Surrogate-model predictions

Q: What does estimated HSE06 give for Ca on Hf's site next to Y on Zr's site in HfZrO4 (space group Pc) (an ordered alloy) (remark: shallow levels aren't counted)?
A: The thermodynamic charge transition level (+1/0) from the valence band is 0.61 eV.

Task: estimate the estimated HSE06 result for chlorine at an oxygen site next to a sulfur atom occupying a nitrogen site in orthorhombic Si2N2O (remark: shallow levels aren't counted).
Answer: thermodynamic charge transition level (0/-2) from the valence band 5.59 eV

Q: What does ML-estimated HSE06 give for the Li_i defect in the first coordination shell of substitutional Ga on the Ti site in anatase TiO2 (space group I41/amd) (remark: shallow levels aren't counted)?
A: The +1/0 ionization level above the VBM is 0.66 eV.

Task: estimate the ML-predicted HSE06 result for a nearest-neighbor pair of interstitial Co and Ga replacing a Si atom in 4H-SiC.
Answer: binding energy (positive if they attract) (between neutral defects) 3.05 eV

Task: estimate the surrogate HSE06 result for K on Al's site next to interstitial Al in corundum (Al2O3) (remark: shallow levels aren't counted).
Answer: +3/+2 thermodynamic level (from VBM) 0.53 eV

Task: estimate the estimated HSE06 result for the Nb_Zr-Nb_Zr pair in baddeleyite (ZrO2).
Answer: binding energy (positive if they attract) (Nb_Zr(-1) + Nb_Zr(0) → Nb_Zr–Nb_Zr(-1)) 0.15 eV

Q: What does ML-predicted HSE06 give for a complex of a vacancy on the O site and interstitial Cu in bixbyite In2O3 (space group Ia-3)?
A: The binding energy for all-neutral constituents is 0.73 eV.

Q: What does ML-predicted r2SCAN give for migration of interstitial Pd in InP (space group F-43m) (zinc-blende, charge +1)?
A: The diffusion barrier is 0.45 eV.

Task: estimate the estimated HSE06 result for B on Si's site next to Ca on Si's site in β-Si3N4 (space group P63/m).
Answer: defect-pair binding energy for B_Si(-1) + Ca_Si(-1) → B_Si–Ca_Si(-2) 0.4 eV

Q: What does ML-predicted HSE06 give for As replacing an O atom paired with Ta at a Sn site in rutile SnO2?
A: The binding energy with the Fermi level at the valence band's top is -1.1 eV.

Task: estimate the ML-r2SCAN result for the +2 state of Fe atom at an interstitial site in BeO (space group P63mc) (wurtzite).
Answer: diffusion barrier 1.52 eV

Task: estimate the ML-HSE06 result for the La_Sn-Mo_Sn pair in litharge-type SnO.
Answer: neutral complex dissociation energy 0.81 eV

Q: What does estimated r2SCAN give for Ru-site N with an adjacent Ru vacancy in Ru (space group P63/mmc) (hcp)?
A: The hopping barrier for long-range diffusion is 1.75 eV.

Q: What does ML-predicted r2SCAN give for Sc_Ti + V_Ti complex in hcp Ti?
A: The migration energy is 0.71 eV.

Task: estimate the ML-estimated r2SCAN result for interstitially diffusing Sr carrying total charge +2 in α-quartz SiO2.
Answer: migration barrier 0.41 eV

Task: estimate the ML-HSE06 result for a complex of a F_i interstitial and a Fe_i interstitial in zinc-blende ZnSe (remark: shallow levels aren't counted).
Answer: transition level below conduction band (+1/0) 1.53 eV

Task: estimate the ML-estimated HSE06 result for a complex of a single Ru atom replacing Ge and substitutional Si on the Ge site at nearest-neighbour separation in germanium (remark: shallow levels aren't counted).
Answer: +1/0 level relative to the VBM 0.49 eV

Task: estimate the ML-estimated r2SCAN result for Zn_C bound to a nearest-neighbour C vacancy carrying total charge +2 in C (diamond-cubic).
Answer: long-range migration barrier 7.35 eV

Q: What does ML-HSE06 give for C on As's site next to interstitial F in zinc-blende GaAs (space group F-43m) (remark: shallow levels aren't counted)?
A: The 0/-2 level relative to the VBM is 0.76 eV.

Q: What does ML-estimated HSE06 give for the Cu_i-Na_i complex in zinc-blende GaSb?
A: The energy released by the reaction Cu_i(+1) + Na_i(+1) + 2 e⁻ → Cu_i–Na_i(0) is 0.07 eV.

Task: estimate the ML-predicted HSE06 result for Zn on Mg's site next to interstitial Co in rock-salt MgO.
Answer: binding energy (positive if they attract) (Fermi level at the conduction band's bottom) 0.65 eV

Task: estimate the ML-predicted HSE06 result for the F interstitial immediately neighbouring Zr substituting for Ga in crystalline InGaZnO4, with Ga and Zn ordered in rows (remark: shallow levels aren't counted).
Answer: ε(+2/+1) referenced to the valence band edge 0.06 eV

Task: estimate the ML-estimated HSE06 result for the N_O-N_O pair in cubic Y2O3 (space group Ia-3).
Answer: binding energy (attraction positive) for N_O(0) + N_O(+2) → N_O–N_O(+2) 2.8 eV

Task: estimate the ML-HSE06 result for a complex of interstitial Fe and a Li_i interstitial in monoclinic HfO2 (space group P21/c) (remark: shallow levels aren't counted).
Answer: ε(+2/+1) above the valence band maximum 3.31 eV